Learned estimates of DFT results

amorphous Na₁₆.₁Ti₁₄.₁Si₁₁.₂O₅₈.₆ / ML-r2SCAN+rVV10 (remark: a learned potential made the glass) / elastic modulus (E): 61 GPa
amorphous Si₂₇.₈Ba₅.₆Ge₁.₈O₆₄.₈ / ML-r2SCAN+rVV10 (remark: a learned potential made the glass) / elastic modulus (E): 57 GPa